Surrogate-model predictions

1. monoclinic HfO2 (space group P21/c), F on O's site next to interstitial Cu: surrogate HSE Eb for (F_O-Cu_i)^•• formed from F_O^• + Cu_i^• (positive = bound) -0.09 eV
2. rhombohedral aluminum oxide (space group R-3c), tungsten interstitial migration, corundum, neutral: ML-predicted r²SCAN migration barrier 2.6 eV
3. 4H-SiC (space group P63mc), As on C's site next to N on C's site: surrogate HSE Eb for (As_C-N_C)^× formed from As_C^• + N_C^• + 2 e⁻ (positive = bound) 0.43 eV
4. α-quartz SiO2 (space group P3221), As on Si's site next to Sc on Si's site: surrogate HSE (remark: shallow levels aren't counted) (0/2-) thermodynamic transition level above the valence band edge 5.36 eV
5. wurtzite GaN (space group P63mc), P on Ga's site next to a vacancy of Ga: surrogate HSE (remark: shallow levels aren't counted) (2+/1+) thermodynamic transition level above the valence band edge 0.46 eV
6. HfZrO4 (space group Pc), interstitial H next to interstitial Li, an ordered alloy: surrogate HSE (remark: shallow levels aren't counted) (2+/0) thermodynamic transition level below the conduction band edge 1.82 eV
7. w-aluminum nitride, carbon replacing aluminum paired with hafnium replacing aluminum: ML-predicted HSE Eb for neutral defects (positive = bound) 2.61 eV